- Ca2BiSbBr6 (C2): ML-HSE06 estimated smallest valence-to-conduction band separation at the same k-point 2.33 eV
- Rb2Zn3Sn2 (I213): ML-HSE06 estimated smallest valence-to-conduction band separation at the same k-point 0.84 eV
- CuTi(PO4)2 (P21/m): ML-r²SCAN estimated smallest valence-to-conduction band separation at the same k-point 1.66 eV
- VSn2AsO8 (P21/c): ML-r²SCAN estimated smallest valence-to-conduction band separation at the same k-point 1.64 eV
- bismuth zinc telluride (Bi6ZnTe10) (R-3m): ML-HSE06 estimated smallest valence-to-conduction band separation at the same k-point 0.83 eV
- K6Sr3Pu3ScCoO21 (Imm2): ML-r²SCAN estimated smallest valence-to-conduction band separation at the same k-point 0.80 eV
- Tb4O4(YO3)Cl (P21/c): ML-HSE06 (remark: 4f levels left out) estimated smallest valence-to-conduction band separation at the same k-point 5.71 eV
- potassium mercury fluoride (KHgF4) (Pnma): ML-r²SCAN+U estimated smallest valence-to-conduction band separation at the same k-point 1.07 eV
- C11H11ClCoBi (Cc): ML-r²SCAN+rVV10 estimated smallest valence-to-conduction band separation at the same k-point 2.73 eV
- Mg6AsPN2 (Imm2): ML-r²SCAN+rVV10 estimated smallest valence-to-conduction band separation at the same k-point 1.92 eV
- sodium calcium gold chloride (NaCaAuCl4) (Pnma): ML-r²SCAN estimated smallest valence-to-conduction band separation at the same k-point 3.52 eV
- strontium magnesium mercury telluride (SrMg3HgTe5) (P213): ML-r²SCAN+rVV10 estimated smallest valence-to-conduction band separation at the same k-point 1.60 eV
- calcium scandium sulfide (Ca2Sc2S5) (C2/m): ML-r²SCAN+rVV10 estimated smallest valence-to-conduction band separation at the same k-point 2.07 eV
- lithium manganese chloride (Li2MnCl4) (Imma): ML-r²SCAN+rVV10 estimated smallest valence-to-conduction band separation at the same k-point 3.62 eV
- Se48Te7 (C2): ML-HSE06 estimated smallest valence-to-conduction band separation at the same k-point 1.67 eV
- MgTa3NbSe2O15 (Pbcn): ML-HSE06 estimated smallest valence-to-conduction band separation at the same k-point 4.46 eV
- CaMg3VO5 (R3m): ML-r²SCAN+U estimated smallest valence-to-conduction band separation at the same k-point 2.28 eV
- CsGa(HPO4)2 (P-1): ML-HSE06 estimated smallest valence-to-conduction band separation at the same k-point 6.81 eV
- C2H10Br2F4OS2 (P2/c): ML-HSE06 estimated smallest valence-to-conduction band separation at the same k-point 4.90 eV
- LiNa2PS4 (P-421c): ML-r²SCAN estimated smallest valence-to-conduction band separation at the same k-point 2.71 eV
- EuBr3O9 (P21/c): ML-r²SCAN estimated smallest valence-to-conduction band separation at the same k-point 0.37 eV
- SrLa2CrN4 (Cmcm): ML-HSE06 estimated smallest valence-to-conduction band separation at the same k-point 1.15 eV
- gallium selenite (P63/m): ML-HSE06 estimated smallest valence-to-conduction band separation at the same k-point 5.80 eV
- barium zinc magnesium fluoride (BaZnMg2F8) (Cmmm): ML-HSE06 estimated smallest valence-to-conduction band separation at the same k-point 7.85 eV